However they are worded, all statements below give machine-learned estimates of the named method's results, not calculations or measurements. Some random noise has been added.

The predicted pair stabilization energy (energy saved by combining two neutral defects into a neutral complex) for the nearest-neighbour pair of Mn substituting for Ge and an extra Co atom between lattice sites in SiGe, ordered as zinc blende (the real alloy is random), using ML-predicted HSE06, is 1.7 eV.
Evaluating the binding energy (neutral pair relative to its separate neutral parts, positive if bound) for the vanadium-on-Si substitution and one Ga atom in place of a host Si atom in adjacent positions in the silicon lattice with ML-predicted HSE06 gives 0.8 eV.
At the ML-predicted HSE06 level, the defect binding energy (pair and separate parts all uncharged, positive means bound) for a pair of adjacent defects in Sc2O3 comprising the Na interstitial and a single Br atom replacing O is -0.7 eV.
Note that the ML-predicted r2SCAN dopant segregation energy for Na at an interstitial site at the Si(111) face beneath a layer of CoSi (remark: an idealized interface) is -3.25 eV.
The short answer is that the ML-predicted HSE06 pair binding energy (neutral charge states, negative if unbound) for the Cu_Cd substitutional defect adjacent to interstitial Ag in CdTe (F-43m) is 1.4 eV.
